Neural-network predictions.

Calculations on the (112̄0) facet of ScCo₂Ge (scandium cobalt germanide) [P6₃/mmc] with an ML model of the study of adsorption in HSE06+D4 (starting from r2SCAN's structures) yield a ΔE_O* (HSE06+D4) of -2.05 eV.
With ML-r2SCAN+rVV10 with HSE06 band edges, we obtain for a Cu(001) coating on BeO(101̄0) an E_c − E_F at the interface of 5.17 eV.
With ML-r²SCAN, we obtain for TlIn₃Hg₁₂ intermetallic [Pmm2] a predicted VBM–CBM gap of 0.00 eV.
Calculations on the (C_N + N_C) defect complex in Al₅C₃N [P6₃mc] (charge: 0) with ML-r²SCAN yield an energy required to interchange two atoms on nearby lattice sites of -0.87 eV.